These calculated values have been blurred a little, so none is exact

monoclinic HfO2 (P21/c), Mg on Hf's site next to Y on Hf's site; approximate HSE06 hybrid DFT (remark: the host may rearrange around Mg_Hf–Y_Hf(+2); the host may rearrange around Mg_Hf–Y_Hf(+1)); (2+/+) defect level above the top of the valence band 0.16 eV
alpha-aluminium oxide, Y–Mg defect pair (Y_Al–Mg_Al); approximate HSE06 hybrid DFT; pair binding energy (isolated defects minus complex) for EF at the VBM 0.15 eV